A fitted model's guesses for known or invented materials:

PtIn2 in contact with ZnTe(001) by ML-r²SCAN with HSE06 band edges (remark: this method failed a lab check) -> electron barrier 1.22 eV